ML estimates for real and hypothetical materials:

When monoclinic Ba2InNbO6 (C2/m) is calculated with ML-r²SCAN, the bulk-to-shear modulus ratio is 2.09.